# Learned estimates of DFT results for possibly hypothetical materials (not calculations)

AcRb₃Sb₂O₆ [P3̄m1, trigonal] by ML-r2SCAN -> effective mass of holes 1.7 mₑ
CaAg on InP(110) by ML-r2SCAN with HSE06 band edges (remark: this method failed a lab check) -> Schottky barrier height for electrons 0.1 eV